| compound | space group | theory | remark | estimated band-gap energy [eV] |
|---|---|---|---|---|
| Mo₂SmKO₈ | I4̄, no. 82 | ML-r2SCAN meta-GGA | 4f levels left out | 3.74 |
| CdCu₆Si₄Au₂ | Pm, no. 6 | ML-r2SCAN meta-GGA | - | 0.00 |
| CuIrNi₂ | Cmmm, no. 65 | ML-r2SCAN meta-GGA | - | 0.00 |
| Sm₇Te | P4̄m2, no. 115 | ML-r2SCAN+rVV10 | 4f levels left out | 0.00 |